Estimates from a network trained on simulations (not calculations)

We ran ML-r²SCAN on the (103) surface of V2C (Pnma) and found that its E_ads(O) from r2SCAN is -3.00 eV.
When the Si0.8125Ge0.0625Sn0.125/Si1−xGex (x = 0.5) interface (substrate: Si0.75Ge0.25(001)) is calculated with ML-HSE06 + SOC (remark: this method failed a lab check), the CBO (Si0.5Ge0.5 − Si0.8125Ge0.0625Sn0.125) is 0.19 eV.